Estimated by a model fitted to DFT

monoclinic HfO2 (P21/c), Cu on Hf's site next to S on O's site by ML-predicted DFT-HSE06 → binding energy (positive if they attract) (Cu_Hf(-1) + S_O(+2) → Cu_Hf–S_O(+1)) 3.76 eV